Task: estimate the ML-r2SCAN+rVV10 result for P63/mmc PtSn(10-10) on I4/mcm CuAl2(101), fit 3 (remark: this method failed a lab check).
Answer: work of separation 2.03 J/m²

Q: What does ML-r²SCAN give for Mn4Fe3Al (#71)?
A: The estimated band gap is 0.00 eV.

Q: What does ML-r2SCAN and r2SCAN+rVV10 give for Li2HfZn6Se7O2 (#149)?
A: The static dielectric constant is 11.0.

Q: What does ML-r2SCAN+D4 give for BiSrO2Br (#11)?
A: The formation energy is -2.13 eV/atom.

Task: estimate the ML-r²SCAN result for MnPt5Zn6 (P4/n).
Answer: formation energy -0.58 eV/atom

Task: estimate the ML-r²SCAN result for Cs2PdIrO6 (P-3m1).
Answer: hole mass 7.3 m_e

Task: estimate the ML-r2SCAN+rVV10 with HSE06 band edges result for F-43m GaSb(110) on F-43m GaAs(110), fit 3.
Answer: valence offset (film less substrate) 0.40 eV

Q: What does ML-r2SCAN with HSE06 band edges give for the LaCu2/Si (100) interface, with interfacial Se (remark: this method failed a lab check)?
A: The electron barrier is 0.25 eV.